At the ML-r²SCAN level, O₆RhScSr₃ (#167) shows a r2SCAN gap without the coupling of 2.70 eV.
At the ML-r²SCAN level, CuO₈Se₂Sr (#12) shows a highest phonon frequency of 962 cm-1.
According to ML-r²SCAN, S₈SnZr₄ (#166) has a resistivity times mean free path of 30.8 ×10⁻¹⁶ Ω m².
At the ML-r²SCAN level, Al₃NiTa₇V₄₂W₇Zr (#38) shows a bulk over shear modulus of 2.93.